ML-r2SCAN gives yttrium(III) sulfide (Y2S3) (space group Fddd) (for T = 300 K) a lattice thermal conductivity along the c axis of 4.3 W/(m·K).
ML-r2SCAN predicts that Na2BaP4O12 (space group P4/nbm) (for T = 300 K) has a lattice thermal conductivity along the c axis of 1.87 W/(m·K).
ML-r2SCAN gives TaNbGa2O8 (space group P21) (for T = 300 K) a lattice thermal conductivity along the c axis of 5.4 W/(m·K).
ML-r²SCAN+rVV10 predicts that cesium strontium bromide (CsSrBr3) (space group Pnma) (for T = 300 K) has a lattice thermal conductivity along the c axis of 0.38 W/(m·K).
ML-r2SCAN gives Sr2InTaO6 (space group P21/c) (for T = 300 K) a lattice thermal conductivity along the c axis of 4.2 W/(m·K).
ML-r2SCAN gives UTiV2O10 (space group Fddd) (for T = 300 K) a lattice thermal conductivity along the c axis of 1.58 W/(m·K).
ML-r2SCAN predicts that NbO(VO4) (space group Pna21) (for T = 300 K) has a lattice thermal conductivity along the c axis of 1.91 W/(m·K).
ML-r2SCAN gives FePTe (space group P21/c) (for T = 300 K) a lattice thermal conductivity along the c axis of 20.5 W/(m·K).
ML-r2SCAN gives Ca2NCl (space group R-3m) (at 300 K) a lattice thermal conductivity along the c axis of 3.9 W/(m·K).
ML-r²SCAN+U gives CoScZrO5 (space group P-1) (for T = 300 K) a lattice thermal conductivity along the c axis of 4.9 W/(m·K).
ML-r²SCAN+rVV10 gives MgGa2TeS3 (space group P1) (for T = 300 K) a lattice thermal conductivity along the c axis of 7.8 W/(m·K).
ML-r2SCAN predicts that AgSbSeO6 (space group P-31c) (for T = 300 K) has a lattice thermal conductivity along the c axis of 1.10 W/(m·K).
ML-r2SCAN predicts that CdMgO2 (space group Pna21) (for T = 300 K) has a lattice thermal conductivity along the c axis of 11.9 W/(m·K).
ML-r2SCAN predicts that CaNbSbO6 (space group P-31c) (for T = 300 K) has a lattice thermal conductivity along the c axis of 3.25 W/(m·K).
ML-r2SCAN gives Ca2AsN3 (space group Cmce) (for T = 300 K) a lattice thermal conductivity along the c axis of 5.4 W/(m·K).
ML-r2SCAN gives Ta2NbN5 (space group Cmcm) (at 300 K) a lattice thermal conductivity along the c axis of 12.6 W/(m·K).
ML-r2SCAN predicts that CuYAlO4 (space group P4122) (for T = 300 K) has a lattice thermal conductivity along the c axis of 5.8 W/(m·K).
ML-r2SCAN gives RbMo2SbO8 (space group C2/c) (at 300 K) a lattice thermal conductivity along the c axis of 1.05 W/(m·K).
ML-r2SCAN predicts that Ca4La7B3O20 (space group P-1) (at 300 K) has a lattice thermal conductivity along the c axis of 1.70 W/(m·K).
ML-r2SCAN gives Y2CO (space group R-3m) (at 300 K) a lattice thermal conductivity along the c axis of 9.9 W/(m·K).
ML-r²SCAN+U predicts that BaSrMn2O5 (space group P4/mmm) (for T = 300 K) has a lattice thermal conductivity along the c axis of 5.9 W/(m·K).
ML-r2SCAN predicts that Ca2SrMoO6 (space group R3) (at 300 K) has a lattice thermal conductivity along the c axis of 3.50 W/(m·K).
ML-r²SCAN+rVV10 gives NiSnGd2Se4 (space group I-4) (at 300 K) a lattice thermal conductivity along the c axis of 0.80 W/(m·K).
ML-r²SCAN+U predicts that Na14Mn2S9 (space group C2) (for T = 300 K) has a lattice thermal conductivity along the c axis of 1.62 W/(m·K).
ML-r²SCAN+U gives CuPtO2 (space group C2/m) (for T = 300 K) a lattice thermal conductivity along the c axis of 37 W/(m·K).
ML-r²SCAN+rVV10 predicts that Sr5In4Te4S7 (space group Imm2) (at 300 K) has a lattice thermal conductivity along the c axis of 0.94 W/(m·K).
ML-r²SCAN+U predicts that CaMgZnF6 (space group P-31c) (for T = 300 K) has a lattice thermal conductivity along the c axis of 4.7 W/(m·K).
ML-r2SCAN predicts that Sr6Zn3Si6B2S18O6 (space group P-421m) (at 300 K) has a lattice thermal conductivity along the c axis of 1.45 W/(m·K).
ML-r²SCAN+rVV10 predicts that RbNdZnTe3 (space group Cmcm) (at 300 K) has a lattice thermal conductivity along the c axis of 0.79 W/(m·K).
ML-r2SCAN predicts that K4Zr5O12 (space group P-3m1) (at 300 K) has a lattice thermal conductivity along the c axis of 2.54 W/(m·K).
ML-r2SCAN predicts that olivine-type Mg2GeS4 (for T = 300 K) has a lattice thermal conductivity along the c axis of 5.6 W/(m·K).
ML-r2SCAN gives CdZnIn4O8 (space group R3m) (for T = 300 K) a lattice thermal conductivity along the c axis of 7.2 W/(m·K).